Estimated by a model fitted to DFT

VB2(10-12) on a HfS3(001) substrate by ML-r2SCAN+rVV10 (remark: this method failed a lab check: work of separation) => W_sep 1.86 J m⁻²
LaRh2(111) on a V8N(100) substrate by ML-r2SCAN+rVV10 => W_sep 3.38 J m⁻²
P4132 Mo3Al2C(100) on P4/mbm YB4(001) by ML-r2SCAN+rVV10 => W_sep 4.14 J m⁻²
Ho(0001) on an Al(110) substrate by ML-r2SCAN+rVV10 => W_sep 2.79 J m⁻²
YPt3(110) on a ZnAl2S4(110) substrate by ML-r2SCAN+rVV10 (remark: this method failed a lab check: work of separation) => W_sep 1.97 J m⁻²
PrCd(100) on a LaMg(100) substrate by ML-r2SCAN+rVV10 => W_sep 2 J m⁻²
Pm-3m YPt3(100) on I4/mcm Ni2B(101) by ML-r2SCAN+rVV10 => W_sep 4.05 J m⁻²
Pd2Ge(10-10) on an Ir(110) substrate by ML-r2SCAN+rVV10 => W_sep 4.06 J m⁻²
P2/c MgWO4(010) on P63/mmc BaNiO3(11-20) by ML-r2SCAN+rVV10 => W_sep 1.15 J m⁻²
Re(10-10) on a cubic HfO2(111) substrate by ML-r2SCAN+rVV10 (remark: this method failed a lab check: work of separation) => W_sep 1.41 J m⁻²
P4/mmm Sr2Nb5O9(001) on Cmcm SnSe(010) by ML-r2SCAN+rVV10 (remark: this method failed a lab check: work of separation) => W_sep 1.01 J m⁻²
BaNb7O9(001) on a VTc(100) substrate by ML-r2SCAN+rVV10 => W_sep 4.08 J m⁻²
V5Si3(100) on an AuZn(110) substrate by ML-r2SCAN+rVV10 => W_sep 3.25 J m⁻²
PtO2(100) on a SnSe(010) [Cmcm] substrate by ML-r2SCAN+rVV10 => W_sep 1.83 J m⁻²
CoSi2(111) on a NiB(111) substrate by ML-r2SCAN+rVV10 => W_sep 2.88 J m⁻²
cubic TaN(100) on a Mg2Si(111) substrate by ML-r2SCAN+rVV10 (remark: this method failed a lab check: work of separation) => W_sep 0.98 J m⁻²